Learned estimates of DFT results for materials that may not exist (not simulated directly).

Crystal & Space group & System & Theory & Result \\
\hline
Sr$_4$Al$_9$In$_3$Ni$_8$ & #123 & - & ML-r2SCAN & wavelength (dip in reflectance) 522 nm \\
CSnO$_3$ & #155 & temperature: 300 K & ML-r2SCAN+rVV10 & lattice thermal conductivity (c) 0.98 W/(m K) \\
GdNi$_2$Al & #33 & - & ML-r2SCAN & volume 16.2 Å³/atom \\
W$_7$Te$_2$S$_{28}$ & #1 & - & ML-HSE06+D3 & estimated least direct gap 1.98 eV \\